README: all listed values are machine-learned estimates of what the stated method would give and should not be cited as calculations or measurements. Some random noise has been added.

Note that the ML-r²SCAN relaxed work of separation for the Sn(100)/Nb2O5(111) (B-type pentoxide type) stack with 6.9 atoms of Cl per square nanometre between the layers (remark: not checked against measurements) is 0.6 J m-2.
Estimated relaxed work of separation (cost per unit area of detaching the film, with the impurity on the more favourable face) for Os(0001) bonded to TiSi2(010) (C54 structure) with B impurities at 1.4e15 cm⁻² in between (remark: this method has passed no lab check, and failed one on pairs that react) (ML-r2SCAN+rVV10): about 4.4 J m-2.
Density functional theory with ML-r²SCAN puts the relaxed work of adhesion for the interface between Ag(111) and ZrO2-terminated BaZrO3(001) (cubic perovskite type) containing P at 10.2 atoms per nm² (remark: not checked against measurements) at about 0.2 J m-2.
For reference, the ML-r2SCAN+rVV10 relaxed interfacial work of separation for an interface holding B at 2.0 atoms per nm² between Ga(010) and W2C(111) (ζ-Fe2N type) (remark: this method has passed no lab check, and failed one on pairs that react) is about 2.7 J m-2.
Result for a film of Ag(111) on TiO2(110) (rutile structure) with O at 0.69 monolayer coverage at the interface (remark: not checked against measurements), ML-r²SCAN level, relaxed film-substrate work of separation: 0.53 J m-2.
The ML-r2SCAN+rVV10 value of the relaxed interfacial work of separation for the Sn(100)/TaN(11-20) (ε-TaN structure) interface with B at 6.7 atoms per nm² (remark: this method has passed no lab check, and failed one on pairs that react) is 1.4 J m-2.
Entry for W(110) bonded to HfC(001) (rock salt type) with 8.2e14 atoms/cm² of S in between (remark: not checked against measurements): ML-r²SCAN impurity-modified work of separation = 0.05 J m-2.
Turning to a layer of Bi(0001) on a substrate of VC(001) (rock salt type) with H at an areal density of 10.7 nm^-2 sandwiched between them (remark: not checked against measurements), the ML-r²SCAN relaxed work of separation (cost per unit area of detaching the film, with the impurity on the more favourable face) amounts to about 0.0 J m-2.
At the ML-r²SCAN level, the film-substrate work of separation (including relaxation, with the impurity remaining on the surface where it is more stable) for the CuPd(110)/YVO4(100) (zircon type) interface with 1.1e15 S atoms per square centimetre (remark: not checked against measurements) is 0.02 J m-2.
